Surrogate-model predictions

According to ML-r2SCAN+rVV10, Ni(001) bonded to zinc blende-structured BN(110) (remark: this method failed its lab check) has an interfacial work of separation of 2.33 J m⁻².

According to ML-r2SCAN+rVV10, Y(0001) bonded to HfSi(111) (remark: this method has passed no lab check, and failed one on pairs that react) has an interfacial work of separation of 2.72 J m⁻².

At the ML-r2SCAN+rVV10 level, a film of HfIr3(111) on SrGa4O7(100) (remark: this method failed a lab check: work of separation) shows an interfacial work of separation of 2.76 J m⁻².

At the ML-r2SCAN+rVV10 level, a film of MnPt(101) on monoclinic Ga2O3(100) (remark: this method failed a lab check: work of separation) shows an interfacial work of separation of 1.09 J m⁻².

According to ML-r2SCAN+rVV10, a film of AgGaS2(101) on AlInP2(100) [zincblende (110)] has an interfacial work of separation of 0.88 J m⁻².

According to ML-r2SCAN+rVV10, P63/mmc Ti2AlN(0001) on F-43m ZrCoBi(110) (remark: this method failed a lab check: work of separation) has an interfacial work of separation of 3.56 J m⁻².

According to ML-r2SCAN+rVV10, a film of ScF3(100) on Rb3AuO(100) has an interfacial work of separation of 0.81 J m⁻².

According to ML-r2SCAN+rVV10, a film of NiAl(110) on LaCuOSe(100) (remark: this method failed a lab check: work of separation) has an interfacial work of separation of 1.55 J m⁻².

At the ML-r2SCAN+rVV10 level, a film of Ta2B(001) on SrBi2O4(100) (remark: this method failed a lab check: work of separation) shows an interfacial work of separation of 1.25 J m⁻².

At the ML-r2SCAN+rVV10 level, Pna21 ZnSiN2(120) on C2/m In2Si2O7(010) shows an interfacial work of separation of 1.68 J m⁻².

At the ML-r2SCAN+rVV10 level, a film of SrTl(100) on AgScSe2(10-10) (remark: this method failed a lab check: work of separation) shows an interfacial work of separation of 1.65 J m⁻².

At the ML-r2SCAN+rVV10 level, P-6m2 MoP(0001) on Im-3m Nb(100) shows an interfacial work of separation of 4.9 J m⁻².

At the ML-r2SCAN+rVV10 level, a film of RuAl(110) on MgMoN2(10-10) (remark: this method failed a lab check: work of separation) shows an interfacial work of separation of 2.17 J m⁻².

According to ML-r2SCAN+rVV10, a film of Ta2GaC(0001) on hexagonal GaN(10-10) (remark: this method failed a lab check: work of separation) has an interfacial work of separation of 3.91 J m⁻².

According to ML-r2SCAN+rVV10, a film of ZrTe2(0001) on GaAs(111)B (remark: this method failed a lab check: work of separation) has an interfacial work of separation of 0.43 J m⁻².

According to ML-r2SCAN+rVV10, a film of AuZn(110) on AgAlTe2(110) (remark: this method failed a lab check: work of separation) has an interfacial work of separation of 0.94 J m⁻².

According to ML-r2SCAN+rVV10, a film of PbClF(001) on ZnF2(110) has an interfacial work of separation of 0.37 J m⁻².

At the ML-r2SCAN+rVV10 level, a film of YGe3(010) on LiTa3O8(110) (remark: this method failed a lab check: work of separation) shows an interfacial work of separation of 1.61 J m⁻².

According to ML-r2SCAN+rVV10, a film of CoGe(001) on BaSb2O6(11-20) (remark: this method failed a lab check: work of separation) has an interfacial work of separation of 1.73 J m⁻².

At the ML-r2SCAN+rVV10 level, I4/mmm In(101) on C2/m TaAs2(10-1) shows an interfacial work of separation of 1.15 J m⁻².

At the ML-r2SCAN+rVV10 level, a film of LaRu2(100) on ScPt3(100) shows an interfacial work of separation of 3.95 J m⁻².

At the ML-r2SCAN+rVV10 level, Li(110) bonded to V-terminated V3Si(001) (remark: this method has passed no lab check, and failed one on pairs that react) shows an interfacial work of separation of 1.97 J m⁻².

According to ML-r2SCAN+rVV10, a film of ZrSi2(001) on InF3(10-14) (remark: this method failed a lab check: work of separation) has an interfacial work of separation of 1.65 J m⁻².

According to ML-r2SCAN+rVV10, a film of InTe(100) on Sr3As4(010) (remark: this method failed a lab check: work of separation) has an interfacial work of separation of 0.64 J m⁻².